Estimates, from a fitted model

# ML-estimated fusion temperature [K]; ML-estimated hardness [GPa]; ML-estimated Debye temperature θ_D [kelvins]; ML-estimated incompressibility [GPa]; ML-estimated formation energy [eV/atom]
Cs3TlBr6: 695, 0.51, 104, 11.8, -1.53
Al3O4: 2214, 21, 1018, 248, -3.46
ScCr2: 1735, 5.2, 419, 129, 0.01
BaNd3ScFe3S10: 1617, 3.0, 298, 73, -1.74
europium(III) bromide (EuBr3): 879, 0.9, 149, 23.8, -2.03
Y4Te3: 1931, 2.7, 223, 58, -1.36
Mn3Ag11: 1158, 1.5, 223, 91, 0.02
Na8PbO6: 1230, 2.1, 405, 57, -1.52